Approximate values: calculated results with some random noise added.

For Cl on C's site next to interstitial H in 4H-SiC (P63mc) (remark: Cl_C–H_i(+4) may not be converged), the approximate DFT (r2SCAN) transition level ε(4+/2+) measured from the VBM is about -0.16 eV.
Going by approximate hybrid DFT (HSE06), the transition level ε(0/-) measured from the VBM for a Si–vacancy defect pair (Si_Hf–V_O) in HfO₂ (hafnium oxide) (No. 29) should be about 4.51 eV.
The approximate hybrid DFT (HSE06) value of the transition level ε(+/0) measured from the VBM for a Mg–Si defect pair (Mg_Zr–Si_Zr) in monoclinic ZrO₂ (No. 14) (remark: the host may rearrange around Mg_Zr–Si_Zr(+1); a lower state of Mg_Zr–Si_Zr(+1) may be missing; the host may rearrange around Mg_Zr–Si_Zr(0)) is 1.0 eV.
Within the approximate PBE0 approximation, the transition level ε(+/0) measured from the VBM for a vacancy–vacancy defect pair (V_O–V_O) in HfZrO₄ (hafnium zirconium oxide) (No. 7, ordered mixed crystal) takes the value about 4.32 eV.
For the transition level ε(4+/2+) measured from the VBM for a C–Sr defect pair (C_O–Sr_Hf) in HfZrO₄ (hafnium zirconium oxide) (No. 7, ordered mixed crystal) (remark: C_O–Sr_Hf(+4) may not be converged; the host may rearrange around C_O–Sr_Hf(+2)), the approximate PBE0 value is 3.06 eV.
The approximate hybrid DFT (HSE06) result for the transition level ε(-/2-) measured from the VBM of a Mg–Nb defect pair (Mg_Zr–Nb_Zr) in baddeleyite (ZrO₂) is 4.15 eV.
For S on N's site next to interstitial N in wurtzite GaN (P63mc) (remark: S_N–N_i(+4) has rearranged away from the named sites; S_N–N_i(+4) may not be converged; the host may rearrange around S_N–N_i(+2)), approximate hybrid DFT (HSE06) gives the transition level ε(4+/2+) measured from the VBM as about 0.24 eV.
We report the approximate hybrid DFT (HSE06) transition level ε(2+/+) measured from the VBM for Mg on Hf's site in monoclinic HfO2 (P21/c) (remark: the host may rearrange around Mg_Hf(+2); the host may rearrange around Mg_Hf(+1)) as 0.58 eV.
The table lists the approximate PBE0 transition level ε(6+/4+) measured from the VBM for an Al–N defect pair (Al_Hf–N_O) in HfZrO₄ (hafnium zirconium oxide) (No. 7, ordered mixed crystal) (remark: the host may rearrange around Al_Hf–N_O(+6); Al_Hf–N_O(+6) may not be converged; Al_Hf–N_O(+4) has rearranged away from the named sites) as about 1.23 eV.
